These calculated values have been blurred a little, so none is exact

Crystal, Symmetry, Case, Functional, Binding energy of the complex formed via W_Hf(-1) + Y_Zr(-1) → W_Hf–Y_Zr(-2) [eV]
HfZrO4, Pc, "Y substituting for Zr immediately neighbouring substitutional W on the Hf site, an ordered alloy", approximate HSE06, -0.04